Estimates, from a fitted model

Columns: ML-estimated phonon thermal conductivity [W/m·K]; ML-estimated Debye temperature Θ_D [K]
AgFe2Se3, 1.8, 184
Sr0.94Fe4Sb12.04Sn0.04, 1.7, 290
FeIn3, 1.9, 282
cubic RhAuSb6 (Im-3, no. 204), 1.4, 205
Na2CdSiS4, 1.4, 256
Pb0.54Sn0.46S, 0.70, 199
CrAsTe3, 1.4, 191
Na0.85Co0.95Rh0.05Sb, 2.1, 234